* Ca2Mg3HgC3N8 [C2]: ML-r2SCANh static dielectric constant 11.2
* orthorhombic Cu2HgSnS4 [Pmn21]: ML-r2SCANh static dielectric constant 13.9
* CaSr3Sb2O [P1]: ML-r2SCAN and r2SCAN+rVV10 static dielectric constant 16.2
* In2TiTe4 [I-4]: ML-r2SCAN and r2SCAN+rVV10 static dielectric constant 14.2
* tetragonal NiNb2O6 [P42/mnm]: ML-HSE06 static dielectric constant 49.1
* orthorhombic RaPtS2 [Cmcm]: ML-r2SCAN and r2SCAN+rVV10 static dielectric constant 14.5
* trigonal ordered Cs1.5Na0.5ZnF4 [P-3m1]: ML-r2SCAN static dielectric constant 8.0
* trigonal InGeTe3 [P-31m]: ML-r2SCAN and r2SCAN+rVV10 static dielectric constant 17.8
* pyrochlore Lu2Pt2O7: ML-PBE0 static dielectric constant 13.6
* cubic VBi2AsO8 [Fm-3m]: ML-r2SCAN static dielectric constant 109
* monoclinic GeVSi2O7 [C2]: ML-r2SCAN+U and HSE06 static dielectric constant 7.6
* orthorhombic BaPuCuSe3 [Cmcm]: ML-r2SCAN static dielectric constant 16.7